Estimated by a model fitted to DFT

{"formula": "polar orthorhombic HfO2", "sg": "Pca21", "case": "S_O-Sc_Hf complex", "xc": "ML-estimated HSE06", "fixed-charge binding energy for S_O(0) + Sc_Hf(-1) → S_O–Sc_Hf(-1) [eV]": 0.22}
{"formula": "quartz (SiO2)", "sg": "P3221", "case": "P_Si-K_i pair", "xc": "ML-estimated HSE06", "neutral-state association energy [eV]": 3.98}
{"formula": "4H-SiC", "sg": "P63mc", "case": "single C vacancy and the Pt-on-Si substitution side by side", "xc": "surrogate HSE06", "E_B (neutral) [eV]": 3.78}
{"formula": "monoclinic ZrO2", "sg": "P21/c", "case": "Sn_Zr substitutional defect in the first coordination shell of the La_Zr substitutional defect", "xc": "ML-predicted HSE06", "complex binding energy, La_Zr(0) + Sn_Zr(0) → La_Zr–Sn_Zr(0) [eV]": 0.43}